# Estimates from a network trained on simulations for materials that may not exist (not calculations)

When the Be₂W (11-22) surface in P6₃/mmc, hexagonal is calculated with ML-r2SCAN, the surface energy is 3.48 J m-2. When the β-Al₁.₂₅In₀.₂₅Ga₀.₅O₃–β-Ga₀.₅Al₁.₅O₃ heterointerface (substrate: β-AlGaO₃(010)) is calculated with an ML model of a dielectric-dependent hybrid + spin-orbit coupling (remark: this method failed a lab check), the barrier height for holes going from β-Al₁.₂₅In₀.₂₅Ga₀.₅O₃ to β-Al₁.₅Ga₀.₅O₃ is 0.01 eV. When PtTe2 on H-terminated diamond(111) is calculated with ML-r2SCAN with HSE06 band edges (remark: this method failed a lab check), the electron barrier height is 4.72 eV. We ran ML-r2SCAN on GaAuBaSe₃ in C222₁, orthorhombic and found that its average electron effective mass is 0.40 m_e.